{"formula": "Ba2SrZrSn2O9", "sg": "No. 123", "xc": "ML-DFT-r2SCAN", "bulk elastic modulus [GPa]": 164}
{"formula": "Ca6HfO8", "sg": "No. 225", "case": "nitrogen dopant on an oxygen site", "xc": "ML-DFT-HSE06", "remark": "further charges may be stable", "(0/-) defect level above the top of the valence band [eV]": 2.44}